Estimated by a model fitted to DFT

According to estimated r2SCAN+rVV10, MnPt (001) deposited on Tc (0001) has a work of interfacial separation of 4.59 J/m^2. According to estimated r2SCAN+rVV10, SrO2 (001) deposited on YTaO4 (001) has a work of interfacial separation of 0.6 J/m^2. At the estimated r2SCAN+rVV10 level, Co2MnSi (110) deposited on SiC (110) [F-43m] (remark: this method failed a lab check: work of separation) shows a work of interfacial separation of 3.2 J/m^2. According to estimated r2SCAN+rVV10, Al (111) on Zr-terminated Zr2SnC (0001) (remark: this method has passed no lab check, and failed one on pairs that react) has a work of separation (WoS) of 3.58 J/m^2. At the estimated r2SCAN+rVV10 level, F-43m AlP(110) on Pnma Ca3SiO(001) shows a work of interfacial separation of 1.14 J/m^2. According to estimated r2SCAN+rVV10, ScNiSb (110) deposited on SrAs (10-10) has a work of interfacial separation of 1.68 J/m^2. At the estimated r2SCAN+rVV10 level, LaCd (100) deposited on Pd20Te7 (01-12) shows a work of interfacial separation of 3.25 J/m^2. According to estimated r2SCAN+rVV10, I4/mmm NbPd3(001) on Fdd2 PdF4(100) (remark: this method failed a lab check: work of separation) has a work of interfacial separation of 4.66 J/m^2.